crystal  symmetry  system  method  remark  result
LaAl0.5Sc0.5O3–NaNbO3 heterointerface, coherently strained to (001)-oriented BaSnO3  -  -  an ML model of a dielectric-dependent hybrid + spin-orbit coupling  this method failed a lab check  CBO (NaNbO3 − LaAl0.5Sc0.5O3) -2.88 eV
Pd5B2 contact on AlGaSb2(001)  -  -  ML-r2SCAN meta-GGA  -  interfacial energy 0.02 J/m2
single-layer GaSe in contact with Ru(10-11)  -  -  ML-r2SCAN+rVV10 with HSE06 band edges  this method failed a lab check  n-type barrier height 0.96 eV
Ba5Ge15Te16Se4  I-4  (210) surface  ML-r2SCAN+rVV10  -  specific surface energy 0.39 J/m2
a-Hf0.9Ba0.1O1.9 on 4H-SiC  -  -  ML-r2SCAN with hybrid band edges  a learned potential made the glass; this method failed a lab check  CBO (Hf0.9Ba0.1O1.9 − 4H-SiC) 0.84 eV
InAlP (In content 31.25%)–GaAsP (P content 87.5%) heterointerface, coherently strained to (001)-oriented AlAs  -  -  ML-HSE06 + spin-orbit coupling  this method failed a lab check  CBO (GaAs0.125P0.875 − In0.3125Al0.6875P) 0.07 eV
Hf (hafnium)  Fm-3m  dilute V solute  ML-r2SCAN meta-GGA  -  ΔH_sol (elemental solute reference) 0.54 eV
Sc3ZrZn4  P4/mmm  (201) slab  ML-r2SCAN meta-GGA  -  specific surface energy 1.63 J/m2